A fitted model's guesses for possibly hypothetical materials (not calculations)

InSbS4 (P2/m), Mn on In's site by ML-DD-RSH-CAM (remark: further charges may be stable) => (+/0) thermodynamic transition level above the valence band edge 0.3 eV
Sr-gehlenite (Sr2Al2SiO7) (P-42_1m), interstitial Al (Al_i) by ML-r2SCAN with HSE06 band edges (remark: further charges may be stable) => (+/0) thermodynamic transition level above the valence band edge 5.7 eV
BeAl9BO16 (R3m), substitutional N impurity at the O site (NO) by ML-r2SCAN with HSE06 band edges (remark: further charges may be stable) => (+/0) thermodynamic transition level above the valence band edge 0.8 eV
Na3PaSn2S6 (C2/m), Sn on Pa's site by ML-HSE06 hybrid DFT (remark: further charges may be stable) => (+/0) thermodynamic transition level above the valence band edge 0.2 eV